Estimated by a model fitted to DFT

Formula & Theory & Remark & Work of separation [J/m²] \\
\hline
cubic YSe(100)/antifluorite Rh2P(111) & ML-estimated r²SCAN+rVV10 & - & 2.09 \\
cubic ZrMo2(110)/orthorhombic BaPd(010) & ML-estimated r²SCAN+rVV10 & - & 1.93 \\
β-TeO3(12-32)/rhombohedral NaRhO2(10-14) & ML-estimated r²SCAN+rVV10 & - & 1.69 \\
orthorhombic YGe(001)/orthorhombic NiGe(011) & ML-estimated r²SCAN+rVV10 & - & 2.11 \\
rhombohedral Ge4As2Te7(0001)/orthorhombic Ba2ZnSb2(010) & ML-estimated r²SCAN+rVV10 & - & 0.52 \\
hexagonal ZnO(11-20)/orthorhombic ZnGeN2(010) & ML-estimated r²SCAN+rVV10 & - & 3.34 \\
Ga2O3(010) (β-gallia type)–K(110) interface & ML-estimated r²SCAN+rVV10 & this method failed a lab check: a work of adhesion's change between two substrates & 1.5 \\
C2/m TiO(20-1) on Pm-3m CsBr(110) & ML-estimated r²SCAN+rVV10 & this method failed a lab check: work of separation & 0.71 \\
monoclinic Ni3Sn4(001)/cubic Ir3Ge7(100) & ML-estimated r²SCAN+rVV10 & - & 2.05 \\
trigonal NiTe2(0001)/tetragonal Ti4O5(101) & ML-estimated r²SCAN+rVV10 & - & 2.34 \\
hexagonal Nb3Se4(10-10)/spinel ZnRh2O4(110) & ML-estimated r²SCAN+rVV10 & this method failed a lab check: work of separation & 2.2 \\
P42/mnm TaO2(100) on P-31c Ti6O(0001) & ML-estimated r²SCAN+rVV10 & - & 4.04 \\
C40 NbGe2(10-10)/rhombohedral Sr2NBr(10-14) & ML-estimated r²SCAN+rVV10 & this method failed a lab check: work of separation & 1.52 \\
cubic GeTe(110)/antiperovskite Sr3BiN(110) & ML-estimated r²SCAN+rVV10 & - & 0.8 \\
orthorhombic SrNbO3(010)/bcc W(110) & ML-estimated r²SCAN+rVV10 & - & 2.91 \\
anti-rutile-type Ti2N(111)–Cd(0001) interface & ML-estimated r²SCAN+rVV10 & this method has passed no lab check, and failed one on pairs that react & 1.71 \\